Estimated by a model fitted to DFT

- zinc-blende SiC, Mn interstitial complexed with Ga substituting for Si: ML-estimated HSE06 (remark: shallow levels aren't counted) donor level (+1/0) above Ev 1.64 eV
- ferroelectric orthorhombic HfO₂, Re substituting for Hf complexed with Mn substituting for Hf: estimated HSE06 complex binding energy (neutral defects, isolated defects minus complex) 2.25 eV
- diamond cubic Si, Na interstitial complexed with a substitutional S impurity: estimated HSE06 complex binding energy ((S_Si-Naᵢ)⁺¹ from S_Si⁰ + Naᵢ⁺¹, isolated defects minus complex) 0.68 eV